Estimates, from a fitted model

# ML-estimated elastic constant C11 [gigapascals]; ML-estimated Debye temperature θ_D [K]; ML-estimated room-temperature thermal conductivity [W/(m K)]; ML-estimated shear modulus [GPa]
Na6ScPO7: 120 499 1.9 35
Cd0.8Sr0.2O: 200 351 3.4 51
GeTi3: 210 375 13 62
Fe3Ga2O12Si3: 290 622 3.8 80
Rb2NaAlCl6: 41 232 0.9 12
In3V (space group #136): 130 254 2.7 45
As6HfMo2O23: 100 358 3.2 32
InK3S8Sb2: 34 190 0.9 10